{"compound": "tetragonal Nb5Si4", "space_group": "P41212", "method": "ML-r2SCAN, quasi-harmonic to first order", "average linear CTE at 300 K (r2SCAN) [10⁻⁶/K]": 7.1}